# Values estimated by a neural network (not simulated directly)

Calculations on In0.25Ga0.75As/Al0.1875Ga0.8125P0.5Sb0.5 on Ge(110) with ML-HSE06 + SOC (remark: this method failed a lab check) yield an electron barrier from In0.25Ga0.75As into Al0.1875Ga0.8125P0.5Sb0.5 of 0.30 eV.
Calculations on a hexagonal intermetallic ZnLu(21-30) slab in P6_3/mmc, hexagonal with ML-DFT-r2SCAN yield an E_vac − E_F of 3.56 eV.
With ML-DFT-HSE06, we obtain for triclinic F11H11N3O4 in P-1, triclinic a predicted energy band gap of 3.52 eV.
With ML-r2SCAN+rVV10, we obtain for a neutral silver vacancy defect in orthorhombic AgCd2InS4 (silver cadmium indium sulfide) in Pmn2_1, orthorhombic (Ag-rich) a formation energy of 1.46 eV.
With ML-r2SCAN with HSE06's shift, we obtain for a-Hf0.62Sr0.38O1.62 (remark: a learned potential made the glass; this method failed a lab check) a predicted Tauc gap energy E_T of 5.45 eV.
Calculations on the AlN(10-10)–Ni2Si interface with ML-DFT-r2SCAN yield an interfacial energy σ of 2.38 J/m².
With ML-r2SCAN+rVV10 with HSE06 band edges, we obtain for ML ZrS3/Ni(100) (remark: this method failed a lab check) a Schottky barrier height for electrons of 0.21 eV.
With ML-r2SCAN+rVV10, we obtain for a-Ge0.56Zr0.44Ox (remark: a learned potential made the glass) a formation energy of -2.56 eV per atom.
With ML-DFT-r2SCAN, we obtain for trigonal NaAcBe2H8 (sodium actinium beryllium hydride) in P-3, trigonal a m_e* of 1.17 m0.
With ML-DFT-r2SCAN, we obtain for a (201)-oriented surface of monoclinic Ca2GdRuO6 (calcium gadolinium ruthenium oxide) in C2/m, monoclinic (from the bulk band edges) an IP of 4.63 eV.
Calculations on BAs(110) deposited on Lu2O3(100) with ML-r2SCAN+rVV10 with HSE06 band edges yield a hole barrier from BAs into Lu2O3 of 2.86 eV.
Calculations on ZrGa on O-terminated diamond(110) with ML-DFT-r2SCAN yield an interfacial energy σ of -3.18 J/m².
Calculations on a tetragonal intermetallic Ta2Pd9Ag(101) slab in I4/mmm, tetragonal with ML-DFT-PBEsol yield a surface energy per unit area of 2.08 J/m².
Calculations on a monoclinic ordered Mg3Al3Ga3GeAs1.5P0.5(100) slab in C2, monoclinic (from the bulk band edges) with ML-DFT-HSE06 yield an IP of 4.76 eV.
Calculations on a cubic hafnium oxysulfide(111) slab in P2_13, cubic with ML-DFT-r2SCAN yield a surface energy per unit area of 0.96 J/m².
With ML-DFT-r2SCAN, we obtain for orthorhombic intermetallic Mg3PdPt in Amm2, orthorhombic an incompressibility of 90 GPa.
Calculations on triclinic C7H14MnO12 in P-1, triclinic with ML-r2SCAN+U yield a predicted energy band gap of 2.51 eV.
With ML-r2SCAN+U, we obtain for MgCaFe4O8 in R3m a formation energy of -2.11 eV per atom.
With ML-r2SCAN+rVV10, we obtain for tetragonal RbGaGe (rubidium gallium germanide) in P4/nmm, tetragonal a predicted energy band gap of 0.00 eV.
Calculations on AlSb/InP, pseudomorphic on GaSb(001) with ML-HSE06 + SOC (remark: this method failed a lab check) yield a hole barrier from AlSb into InP of 0.44 eV.
Calculations on the (100) surface of Mg17Zn8Cd2Te27 in Cmc21 with an ML model of the study of adsorption in HSE06 (starting from r2SCAN's structures) yield an E_ad of H using HSE06 of 1.50 eV.
With ML-DFT-r2SCAN, we obtain for monoclinic Cu2ZnRh2Se5 (copper zinc rhodium selenide) in Cm, monoclinic an ε_∞ of 17.5.
Calculations on monoclinic Lu8Be8Te8As7P in C2, monoclinic with ML-DFT-HSE06 yield an ε_∞ of 9.3.
With ML-DFT-r2SCAN, we obtain for Tb2MnN3 in R-3 a m_e* of 1.50 m0.
Calculations on trigonal Tl2CrF6 (thallium chromium fluoride) in P-3m1, trigonal with ML-DFT-HSE06 yield a predicted energy band gap of 2.40 eV.
With ML-DFT-r2SCAN, we obtain for an amorphous SiO2/HfO2 stack with an oxide layer whose cations are 50% phosphorus and 50% strontium (remark: a learned potential made the glass; this method failed a lab check; the HfO2 is largely crystalline) a V_th shift of -0.692 V.
With ML-DD-RSH-CAM, we obtain for orthorhombic ordered Sc0.5Ga0.5N in Pna2_1, orthorhombic a predicted energy band gap of 4.63 eV.
Calculations on tetragonal intermetallic Fe3Pd24Ru3Au2 in P4/mmm, tetragonal with ML-DFT-r2SCAN yield a shear modulus of elasticity of 65 GPa.
Calculations on the Ba3Ta–Al2O3 interface with ML-DFT-r2SCAN (remark: a learned potential made the glass; this method failed a lab check) yield an effective work function of the metal on the dielectric of 3.26 eV.
With ML-r2SCAN+rVV10 with HSE06 band edges, we obtain for ML PtTe2/Pb(110) (remark: this method failed a lab check) a Schottky barrier height for electrons of 0.63 eV.
Calculations on the interface between Pt3Sn(111) and baddeleyite-type HfO2(111) with ML-r2SCAN+rVV10 (remark: this method failed a lab check) yield a separation work of 1.00 J/m².
Calculations on the (001) surface of Dy5As3 in P4/mmm with an ML model of the study of adsorption in HSE06 (starting from r2SCAN's structures) yield a ΔE_ads(OH) at the HSE06 level of -2.19 eV.